Estimated by a model fitted to DFT

{"formula": "Hf0.5Zr0.5O2 in hafnia's polar orthorhombic form, with Hf and Zr in alternate (001) planes", "case": "Cu_Hf-La_Hf complex", "xc": "estimated HSE06", "defect-pair binding energy for Cu_Hf(-3) + La_Hf(-1) → Cu_Hf–La_Hf(-4) [eV]": -0.1}
{"formula": "4H-SiC", "case": "O occupying one C site directly beside Bi occupying one Si site", "xc": "estimated HSE06", "binding energy of the -1 complex [eV]": 1.96}
{"formula": "wurtzite GaN", "case": "nearest-neighbour configuration of one B atom in place of a host Ga atom and the B_Ga substitutional defect", "xc": "ML-HSE06", "binding energy, neutral complex from neutral partners [eV]": -0.05}
{"formula": "zinc-blende ZnS", "sg": "F-43m", "case": "Ti_Zn substitution paired with Ti substituting for Zn", "xc": "ML-estimated HSE06", "binding energy associated with Ti_Zn(0) + Ti_Zn(0) → Ti_Zn–Ti_Zn(0) [eV]": 0.29}
{"formula": "zinc-blende GaAs", "case": "nearest-neighbour configuration of a vacancy on the As sublattice and the Mo_Ga substitutional defect", "xc": "estimated HSE06", "binding energy of the complex formed via Mo_Ga(-1) + v_As(-1) → Mo_Ga–v_As(-2) [eV]": 1.24}
{"formula": "monoclinic HfO2", "sg": "P21/c", "case": "nearest-neighbour pair of Mo on the Hf sublattice and the S-on-O substitution", "xc": "estimated HSE06", "stabilization energy of the pair in Mo_Hf(-3) + S_O(-1) → Mo_Hf–S_O(-4) [eV]": 1.21}
{"formula": "quartz (silica)", "sg": "P3221", "case": "interstitial vanadium complexed with interstitial sodium", "xc": "surrogate HSE06", "binding energy (positive = bound) for neutral defects [eV]": 2.62}
{"formula": "beta-Si3N4", "sg": "P63/m", "case": "I_N-V_Si complex", "xc": "estimated HSE06", "energy lowering upon pairing, I_N(+2) + v_Si(-1) → I_N–v_Si(+1) [eV]": 5.86}
{"formula": "zinc-blende SiGe", "sg": "F-43m", "case": "complex of an interstitial H atom and substitutional Ag on the Ge site at nearest-neighbour separation, an ordered alloy", "xc": "surrogate HSE06", "complex binding energy for total charge +1 [eV]": 0.71}
{"formula": "alpha-alumina", "sg": "#167", "case": "pair made of a vanadium interstitial defect and C incorporated on the Al sublattice", "xc": "surrogate HSE06", "association energy (C_Al^+ + vanadium_i^2+ → (C_Al–vanadium_i)^3+, > 0 is attractive) [eV]": 0.84}
{"formula": "diamond cubic Si", "sg": "Fd-3m", "case": "palladium at a silicon site paired with interstitial manganese", "xc": "ML-HSE06", "binding energy, neutral complex from neutral partners [eV]": 1.56}
{"formula": "C", "sg": "Fd-3m", "case": "Pd_C substitution paired with Sn substituting for C", "xc": "ML-predicted HSE06", "binding energy (positive if they attract) (between neutral defects) [eV]": 0.82}
{"formula": "hafnon (HfSiO4)", "case": "complex of substitutional La on the Si sublattice and P substituting for O", "xc": "ML-predicted HSE06", "fixed-charge binding energy (q = -1) [eV]": 0.67}
{"formula": "wurtzite AlN", "case": "Mo substituting for Al immediately neighbouring a single Ti atom replacing Al", "xc": "ML-estimated HSE06", "pair binding energy for a Fermi level at mid-gap [eV]": -0.26}
{"formula": "β-Ga2O3", "sg": "C2/m", "case": "Ca at a Ga site next to an extra, interstitial F atom", "xc": "ML-estimated HSE06", "fixed-charge binding energy (q = +1) [eV]": 1.03}
{"formula": "InGaZnO4", "sg": "P2/m", "case": "V_O vacancy next to a Na atom at an interstitial site, an ordered alloy", "xc": "ML-HSE06", "binding energy (positive if they attract) (Fermi level at the valence band's top) [eV]": -0.52}